Task: estimate the ML-r2SCAN on a learned potential's paths result for interstitial calcium diffusion in Ca₆Tl₂Se (Fm3̄m) (path: the easiest).
Answer: barrier height for migration 0.18 eV

Q: What does ML-r2SCAN+rVV10 with HSE06 band edges give for ML α-In₂Se₃ (octahedral indium down) on a cobalt(101̄0) electrode (remark: this method failed a lab check)?
A: The Schottky barrier to the conduction band is -0.16 eV.

Q: What does an ML model of a learned potential give for glassy Ga₃₂Te₃₂Se₃₆?
A: The mass density is 4.90 g/cm³.

Q: What does ML-r2SCAN with HSE06 band edges give for Sc3FeC4 on AlN(0001) (remark: this method failed a lab check)?
A: The Schottky barrier to the conduction band is 2.36 eV.

Task: estimate the ML-r2SCAN meta-GGA result for CaY₂O₄ (Amm2).
Answer: mh 2.43 m_e

Q: What does ML-r2SCAN+rVV10 give for Fm-3m VH2(111) on P42/mnm TiO2(100) (remark: this method failed a lab check)?
A: The interface separation energy is 0.91 J/m².

Task: estimate the ML-r2SCAN+rVV10 on a learned potential's paths result for interstitial sulfur diffusion in GaCr₃S₅ (P1) (path: the easiest).
Answer: barrier height for migration 0.66 eV

Q: What does ML-r2SCAN+rVV10 with HSE06 band edges give for a film of SnSb₂Te₄(0001) on monoclinic gallium oxide (100), coincidence cell 2?
A: The band offset VBM(SnSb₂Te₄) − VBM(Ga₂O₃) is 3.17 eV.

Task: estimate the ML-r2SCAN meta-GGA result for a film of YAu on zinc sulfide (110).
Answer: interfacial energy γ -1.30 J/m²

Q: What does ML-r2SCAN+rVV10 with HSE06 band edges give for ML platinum disulfide on a cadmium(101̄0) electrode (remark: this method failed a lab check)?
A: The Schottky barrier to the conduction band is 0.72 eV.

Task: estimate the ML-r2SCAN+rVV10 with HSE06 band edges result for Pd(111) on K-ended KMgF3(001) (cubic perovskite structure).
Answer: Schottky barrier to the conduction band 5.92 eV

Q: What does ML-r2SCAN+U give for TiGa₃O₈ (P1)?
A: The mh is 6.9 m_e.

Task: estimate the ML-HSE06 + spin-orbit coupling result for the junction between Al₀.₆₈₇₅Ga₀.₃₁₂₅As and gallium arsenide, pseudomorphic on AlAs₀.₈₇₅Sb₀.₁₂₅(001) (remark: this method failed a lab check).
Answer: band offset CBM(GaAs) − CBM(Al₀.₆₈₇₅Ga₀.₃₁₂₅As) -0.36 eV

Task: estimate the ML-r2SCAN+rVV10 with HSE06 band edges result for Fm-3m NdSb(100) on Pnma BiCuS2(001), fit 2 (remark: this method failed a lab check; 4f levels left out).
Answer: Schottky barrier to the conduction band -0.05 eV

Q: What does ML-r2SCAN+rVV10 give for glassy 60ZnO–16.8SiO₂–17.9HfO₂–5.3In₂O₃ (mol%) (remark: a learned potential made the glass)?
A: The mass density is 5.99 g/cm³.

Task: estimate the ML model of a learned potential result for glassy Si₂₇As₄₈Te₂₅.
Answer: mass density 4.29 g/cm³

Task: estimate the ML-r2SCAN meta-GGA result for Sr₃Rh₇Bi₂ (R3̄m).
Answer: shear elastic modulus 41.7 GPa

Task: estimate the ML-r2SCAN meta-GGA result for Pb3Y on amorphous Al2O3 (remark: a learned potential made the glass; this method failed a lab check).
Answer: EWF 3.78 eV

Q: What does ML-r2SCAN meta-GGA give for Ba₁₆SrCaB₁₂N₂₄ (Pm3̄m)?
A: The electronic contribution to the dielectric constant is 4.20.

Q: What does ML-r2SCAN meta-GGA give for a neutral N vacancy in W6Ni3GaN2 (C2) (N-rich)?
A: The E_f is 1.37 eV.

Task: estimate the ML-r2SCAN meta-GGA result for BiAsTeSeS (R3m).
Answer: electron effective mass m* 0.179 m_e

Task: estimate the ML-r2SCAN+U on a learned potential's paths result for lithium vacancy (v_Li) diffusion in LiCoPaO₄ (P3m1) (ion charge: 1, path: the easiest).
Answer: barrier height for migration 0.82 eV

Q: What does ML-HSE06 + spin-orbit coupling give for the junction between GaAs₀.₈₇₅P₀.₁₂₅ and Al₀.₇₅Ga₀.₂₅As₀.₈₁₂₅P₀.₁₈₇₅, pseudomorphic on GaAs(001) (remark: this method failed a lab check)?
A: The band offset CBM(Al₀.₇₅Ga₀.₂₅As₀.₈₁₂₅P₀.₁₈₇₅) − CBM(GaAs₀.₈₇₅P₀.₁₂₅) is 0.07 eV.

Task: estimate the ML-r2SCAN meta-GGA result for Bi₁₂ZrO₂₀ sillenite.
Answer: mh 1.99 m_e

Q: What does ML-r2SCAN meta-GGA give for CuBe₂GaSe₄ (I4̄2m)?
A: The mh is 0.74 m_e.

Q: What does ML-r2SCAN+rVV10 give for a film of trinickel silicide (111) on gold(111) (remark: this method failed a lab check)?
A: The interface separation energy is 2.96 J/m².

Task: estimate the ML-r2SCAN+rVV10 with HSE06 band edges result for Pm-3m YB6(111) on Fm-3m SrS(100) (remark: this method failed a lab check).
Answer: Schottky barrier to the conduction band 0.97 eV

Task: estimate the ML-DD-RSH-CAM result for Fe on Ga's site in Ag2Ga2Te3Se (C2) (remark: further charges may be stable).
Answer: (0/−1) charge transition level above the VBM 0.36 eV

Task: estimate the ML-r2SCAN meta-GGA result for amorphous Si56Al44 oxynitride with 36% N (remark: a learned potential made the glass).
Answer: ΔE_form -2.25 eV per atom

Task: estimate the ML-HSE06 hybrid DFT result for the (001) surface of Po₃SeO₈ (P1̄) (from the bulk band edges).
Answer: VBM depth below vacuum 6.83 eV

Q: What does ML-HSE06 with spin-orbit coupling where it matters, averaged at 300 K, over all directions give for MgZn₂Ga₇SbSe₂₃ (Cmc2₁)?
A: The average hole effective mass (HSE06) is 2.09 m_e.

Q: What does ML-r2SCAN+rVV10 give for glassy Al₀.₈₄La₀.₁₆O₀.₈₇₉N₀.₄₁₄ (remark: a learned potential made the glass)?
A: The elastic modulus is 148 GPa.